Formula; Space group; Theory; Bulk resistivity at room temperature [μΩ cm]
BaPdIn6; R3; ML-DFT (r2SCAN); 32
ScRh2; Fd-3m; ML-DFT (r2SCAN); 34
LiSc2Mg8; C2/m; ML-DFT (r2SCAN); 26
Cu2HfGa; Fm-3m; ML-DFT (r2SCAN); 14
niobium arsenide (NbAs); Fm-3m; ML-DFT (r2SCAN); 35
Mg4Fe7Rh7O29; Cmmm; ML-DFT (r2SCAN); 112
IrOs3B8; R3; ML-DFT (PBEsol); 35
TiTl2; P-3m1; ML-DFT (r2SCAN); 57